ML-r2SCAN+U predicts that Zn<sub>2</sub>Fe<sub>3</sub>CrO<sub>8</sub> [R-3m] (temp. 300 K) has a κ<sub>L</sub> (isotopically pure) of 22.9 W m⁻¹ K⁻¹.

ML-r2SCAN+rVV10 gives Mo<sub>3</sub>Ga(100)/Sr<sub>3</sub>Ti<sub>2</sub>O<sub>7</sub>(001), coincidence cell 2 (remark: this method failed a lab check) a separation work of 1.49 J m-2.

ML-r²SCAN gives TaNb<sub>2</sub> [I4/m] a resistivity ρ at 300 K of 21.0 μΩ·cm.

an ML model of a learned potential predicts that glassy Si<sub>28.8</sub>La<sub>6.4</sub>Sr<sub>4.8</sub>O<sub>36</sub>N<sub>24</sub> has a mass per unit volume of 3.65 g/cc.

ML-r2SCAN+rVV10 with HSE06 band edges predicts that the NaCl(100)/CdGeAs<sub>2</sub>(100) heterointerface has a band offset VBM(film) − VBM(substrate) of -3.22 eV.

ML-r²SCAN gives YMgCo [P-62m] a predicted bandgap energy of 0.00 eV.

ML-r2SCAN+U+rVV10 predicts that ordered Cs<sub>0.5</sub>K<sub>0.5</sub>MnBr<sub>3</sub> [C2/c] has an effective mass (holes) of 6.2 m_e.

ML-r²SCAN predicts that Ni3Pd2Re3 [P4mm] has a bulk modulus B<sub>0</sub> of 270 GPa.

ML-r2SCAN+D4 gives YAuSn [F-43m] a lattice contribution to the thermal conductivity at 300 K (directional average, single isotope per element, r2SCAN + BTE) of 6.7 W m⁻¹ K⁻¹.

ML-r²SCAN predicts that ordered K<sub>0.5</sub>Li<sub>0.5</sub>S [C2/c] has a predicted bandgap energy of 1.95 eV.

ML-r2SCAN+rVV10 gives Y<sub>5</sub>B<sub>3</sub> [P6<sub>3</sub>/mcm] an E<sub>form</sub> of -0.16 eV/atom.

ML-r2SCAN+rVV10 gives Na2ZnPH [P21/m] an E<sub>form</sub> of -0.42 eV/atom.